Formula  Method  Result
WTe$_2$(001) [Pmn2$_1$] on AuSn$_4$(010) [Ccce]  ML-r2SCAN+rVV10  work function difference (WTe$_2$ minus AuSn$_4$) 0.33 eV
P-3m1 Ta2C(01-11) on P6/mmm LaGa2(10-12)  ML-r2SCAN+rVV10  work function difference (Ta$_2$C minus LaGa$_2$) 0.90 eV
LaMg$_3$(111) [Fm-3m] on Bi(0001) [R-3m]  ML-r2SCAN+rVV10  work function difference (LaMg$_3$ minus Bi) -1.13 eV
Pd(100) [Fm-3m] on Cu$_3$Al(001) [Pmmn]  ML-r2SCAN+rVV10  work function difference (Pd minus Cu$_3$Al) 0.50 eV
V$_2$B$_3$(010) [Cmcm] on WC(11-20) [P-6m2]  ML-r2SCAN+rVV10  work function difference (V$_2$B$_3$ minus WC) -0.66 eV
Pm-3m LaMg(100) on Pm-3m LaZn(110)  ML-r2SCAN+rVV10  work function difference (LaMg minus LaZn) -0.58 eV
P6/mmm YCu5(10-10) on Pa-3 PdAs2(110)  ML-r2SCAN+rVV10  work function difference (YCu$_5$ minus PdAs$_2$) -1.23 eV
Pd$_3$S(001) [Cmcm] on Cu(100) [Fm-3m], lattice match 2  ML-r2SCAN+rVV10  work function difference (Pd$_3$S minus Cu) 0.08 eV
YB$_6$(111) [Pm-3m] on NiAl(111) [Pm-3m]  ML-r2SCAN+rVV10  work function difference (YB$_6$ minus NiAl) -0.29 eV
YSi$_2$(001) [I4$_1$/amd] on Ni$_3$P(110) [I-4]  ML-r2SCAN+rVV10  work function difference (YSi$_2$ minus Ni$_3$P) -0.28 eV
P-3m1 Sb2Te(0001) on P63/mmc Zr2InN(0001)  ML-r2SCAN+rVV10  work function difference (Sb$_2$Te minus Zr$_2$InN) -0.27 eV
V$_3$Sb(100) [Pm-3n] on MoN(10-10) [P6$_3$mc]  ML-r2SCAN+rVV10  work function difference (V$_3$Sb minus MoN) -0.84 eV
In(101) [I4/mmm] on MoP$_2$(111) [Cmc2$_1$], lattice match 2  ML-r2SCAN+rVV10  work function difference (In minus MoP$_2$) -0.78 eV
WN(10-10) [P-6m2] on SrNbO$_3$(010) [Pnma]  ML-r2SCAN+rVV10  work function difference (WN minus SrNbO$_3$) 3.00 eV
Al(111) [Fm-3m] on NbRu(101) [P4/mmm]  ML-r2SCAN+rVV10  work function difference (Al minus NbRu) -0.40 eV
Ti$_3$B$_4$(001) [Immm] on Pd$_3$B(001) [Pnma]  ML-r2SCAN+rVV10  work function difference (Ti$_3$B$_4$ minus Pd$_3$B) -1.20 eV
P21/m TaS3(10-2) on I41md NbAs(001)  ML-r2SCAN+rVV10  work function difference (TaS$_3$ minus NbAs) 0.96 eV
Co$_2$FeAl(110) [Fm-3m] on BaAg$_2$(011) [Imma]  ML-r2SCAN+rVV10  work function difference (Co$_2$FeAl minus BaAg$_2$) 2.49 eV
In(110) [I4/mmm] on Pd$_2$Si(10-10) [P-62m], lattice match 3  ML-r2SCAN+rVV10  work function difference (In minus Pd$_2$Si) -0.63 eV
Pm-3m Ni3Ge(110) on P63/mmc Cr2AlC(10-10)  ML-r2SCAN+rVV10  work function difference (Ni$_3$Ge minus Cr$_2$AlC) -0.03 eV
PtAl(110) [P2$_1$3] on YB$_{12}$(110) [Fm-3m]  ML-r2SCAN+rVV10  work function difference (PtAl minus YB$_{12}$) -0.18 eV
WP$_2$(010) [Cmc2$_1$] on Cu(111) [Fm-3m]  ML-r2SCAN+rVV10  work function difference (WP$_2$ minus Cu) 0.08 eV
WC(10-11) [P-6m2] on Ti$_6$Ge$_5$(010) [Ibam]  ML-r2SCAN+rVV10  work function difference (WC minus Ti$_6$Ge$_5$) 0.10 eV
Tb(0001) [P6$_3$/mmc] on ZrSi$_2$(021) [Cmcm]  ML-r2SCAN+rVV10  work function difference (Tb minus ZrSi$_2$) -1.56 eV
I4/mmm In(101) on Fm-3m Cu(100)  ML-r2SCAN+rVV10  work function difference (In minus Cu) -0.63 eV
Na(110) [Im-3m] on Fe$_2$B(101) [I4/mcm]  ML-r2SCAN+rVV10  work function difference (Na minus Fe$_2$B) -1.33 eV
YZn(111) [Pm-3m] on Ta$_4$AlC$_3$(0001) [P6$_3$/mmc]  ML-r2SCAN+rVV10  work function difference (YZn minus Ta$_4$AlC$_3$) -1.01 eV
NiSi(011) [Pnma] on Au(100) [Fm-3m]  ML-r2SCAN+rVV10  work function difference (NiSi minus Au) -0.38 eV
Sn(100) [I4$_1$/amd] on TiSi(210) [Pnma]  ML-r2SCAN+rVV10  work function difference (Sn minus TiSi) -0.36 eV
ThNi$_2$(10-11) [P6/mmm] on MoO$_2$(100) [P4$_2$/mnm], lattice match 2  ML-r2SCAN+rVV10  work function difference (ThNi$_2$ minus MoO$_2$) -2.91 eV
Nb$_4$O$_5$(201) [P4$_2$/nmc] on TiSe(10-10) [P6$_3$/mmc]  ML-r2SCAN+rVV10  work function difference (Nb$_4$O$_5$ minus TiSe) -0.19 eV
P-3m1 Ti2O(10-10) on Fm-3m TaC(100)  ML-r2SCAN+rVV10  work function difference (Ti$_2$O minus TaC) -0.04 eV